{"formula": "Hf (0001) bonded to orthorhombic perovskite-type LaGaO3 (100)", "xc": "ML-r2SCAN+rVV10", "remark": "this method failed a lab check", "work of separation W_sep [J/m2]": 3.12}
{"formula": "Ba2MgAlO6", "sg": "P-3m1", "xc": "ML-DFT (r2SCAN)", "rigidity modulus [GPa]": 43.6}
{"formula": "potassium hexafluoroplumbate", "sg": "C2/m", "xc": "ML-hybrid DFT (HSE06)", "predicted E_gap [eV]": 5.29}
{"formula": "Hf18Nb2In2Sb2O47", "sg": "P2_12_12_1", "xc": "ML-hybrid DFT (HSE06)", "predicted E_gap [eV]": 3.14}
{"formula": "SrCo2O4", "sg": "Pnma", "xc": "ML-DFT (r2SCAN)", "isotope-pure κph at room temperature, averaged over directions (BTE, r2SCAN) [W/m-K]": 25.1}
{"formula": "BiSiBO5", "sg": "R-3m", "xc": "ML-DFT (r2SCAN)", "electronic dielectric permittivity εel (r2SCAN meta-GGA)": 4.27}
{"formula": "LiCu3TiSe4", "sg": "P-43m", "case": "Se_Cu center", "xc": "ML-hybrid DFT (HSE06)", "remark": "further charges may be stable", "(+1/0) donor level above the valence band [eV]": 0.54}
{"formula": "Rb4In2Te5", "sg": "P-1", "case": "(03-1) face", "xc": "ML-r2SCAN+rVV10", "surface formation energy [J/m2]": 0.25}
{"formula": "Nb5Te8", "sg": "P312", "case": "(10-11) face", "xc": "ML-DFT (r2SCAN)", "surface formation energy [J/m2]": 0.49}
{"formula": "bismuth telluride", "sg": "R-3m", "case": "Bi vacancy (V_Bi) diffusion, ion charge: 3, path: the easiest", "xc": "ML-HSE06 on a learned potential's paths", "migration energy [eV]": 1.38}
{"formula": "amorphous Ca–C–H (52 at.% Ca, 33 at.% C and 15 at.% H, 2.373 g/cc)", "xc": "ML-r2SCAN+rVV10", "remark": "a learned potential made the glass", "formation energy relative to the pure elements [eV/atom]": -0.10}
{"formula": "RbGaO", "sg": "C2/m", "case": "(001) face", "xc": "ML-r2SCAN+rVV10", "surface formation energy [J/m2]": 0.33}
{"formula": "Pt", "sg": "Im-3m", "case": "dilute Al solute", "xc": "ML-DFT (r2SCAN)", "solution energy E_sol (elemental solute reference) [eV]": -3.00}
{"formula": "Sr2NiCuP2", "sg": "P-6m2", "xc": "ML-DFT (r2SCAN)", "bulk modulus B0 [GPa]": 78}
{"formula": "Li2ErV2Hg3Rh", "sg": "P-62m", "xc": "ML-DFT (r2SCAN)", "electrical resistivity at 300 K [μΩ cm]": 104}
{"formula": "LiNpSb2", "sg": "P4/nmm", "xc": "ML-DFT (r2SCAN)", "heat of formation [eV/atom]": -0.76}
{"formula": "ErAu2/Si (001), with B segregation", "xc": "ML-DFT (r2SCAN)", "interfacial energy [J/m2]": 0.89}
{"formula": "Nb3Pb/GaN (10-10)", "xc": "ML-DFT (r2SCAN)", "interfacial energy [J/m2]": 0.99}
{"formula": "CuInZrSeS2", "sg": "Cmcm", "xc": "ML-DFT (r2SCAN)", "hole effective mass [m_0]": 0.52}
{"formula": "ML WSSe (S side down) on an Al (100) electrode", "xc": "ML-r2SCAN+rVV10 with HSE06 band edges", "remark": "this method failed a lab check", "Schottky barrier height for electrons [eV]": 0.51}
{"formula": "junction between Cd0.8125Zn0.1875Se and AlSb0.5As0.5 (substrate: InP(001))", "xc": "ML-HSE06+SOC", "remark": "this method failed a lab check", "conduction band discontinuity ΔEc (positive if higher in AlAs0.5Sb0.5) [eV]": 1.01}
{"formula": "CaAcPuO6", "sg": "P-31c", "xc": "ML-r2SCAN+U", "heat of formation [eV/atom]": -3.06}
{"formula": "Sb7F16", "sg": "R-3", "xc": "ML-r2SCAN+U", "bulk modulus B0 [GPa]": 15.7}
{"formula": "amorphous Hf71Mg20Al9 oxide", "xc": "ML-r2SCAN+rVV10", "remark": "a learned potential made the glass", "Young's modulus E [GPa]": 148}